Surrogate-model predictions

{"formula": "bixbyite Y2O3", "case": "Ca_Y-I_O complex", "xc": "estimated HSE06", "binding energy for Ca_Y(-1) + I_O(-1) → Ca_Y–I_O(-2) [eV]": 0.2}
{"formula": "cubic BAs", "sg": "F-43m", "case": "K interstitial beside substitutional Fe on the B sublattice", "xc": "ML-HSE06", "binding energy for E_F pinned at mid-gap [eV]": 0.87}